Surrogate-model predictions for materials that may not exist (not first-principles results):

With ML-r2SCAN+rVV10, we obtain for the Hg₃In₄S(01-18) surface [R-3m, no. 166] a surface energy σ of 0.51 J/m².
Calculations on Mg on Al's site in Al2O3 [R-3c] with ML-r²SCAN (remark: further charges may be stable) yield a (0/1-) charge transition level above the VBM of 1.26 eV.